Machine-learning estimates, not calculations

monoclinic HfO2 (P21/c), Ba on Hf's site next to interstitial O / ML-predicted HSE06 / association energy for Ba_Hf^× + O_i^• -> (Ba_Hf–O_i)^• (positive = bound): 1.53 eV
beta-Si3N4, (Al_Si + Li_Si) complex / surrogate HSE06 / association energy for Fermi energy at the valence band edge (positive = bound): 0.68 eV
α-Al2O3, (Hf_Al + Sr_Al) complex / ML-predicted HSE06 / association energy for Hf_Al′ + Sr_Al′ -> (Hf_Al–Sr_Al)′′ (positive = bound): 0.09 eV
hexagonal BN, (Cl_N + Se_N) complex / ML-HSE06 (remark: shallow levels aren't counted) / charge-state transition level (2+/3+) referenced to the VBM: 2.6 eV
Si-I, (F_i + Mn_i) complex / ML-HSE06 / association energy for F_i^• + Mn_i^× -> (F_i–Mn_i)^• (positive = bound): 1.26 eV
zincblende CdTe, (In_Cd + Ti_Cd) complex / ML-estimated HSE06 / association energy for neutral defects (positive = bound): 0.11 eV
ZrHfO4 (#7), (La_Hf + Mg_Zr) complex, ordered mixed crystal / ML-HSE06 / association energy for La_Hf^• + Mg_Zr^• -> (La_Hf–Mg_Zr)^•• (positive = bound): 1.01 eV
4H-SiC (#186), (Zn_C + V_C) complex / ML-estimated HSE06 (remark: shallow levels aren't counted) / charge-state transition level (0/+) referenced to the VBM: 1.07 eV
hexagonal La2O3 (#164), As_i migration, 5+ charge state / ML-estimated r²SCAN / migration barrier: 1.99 eV
wurtzite BeO (#186), (Nb_Be + Na_i) complex / ML-estimated HSE06 (remark: shallow levels aren't counted) / donor ionization energy (0/+): 3.12 eV
rutile TiO2 (#136), Re_i migration, 2+ charge state / ML-r²SCAN / migration barrier: 2.03 eV
monoclinic ZrO2, (B_Zr + Ge_Zr) complex / estimated HSE06 / association energy for neutral defects (positive = bound): 0.59 eV